Co6Si5Se16 (space group I-43m) by ML-r²SCAN → predicted band gap 0.94 eV
Fe2Ni2Pt (space group I4/mmm) by ML-r²SCAN → predicted band gap 0.00 eV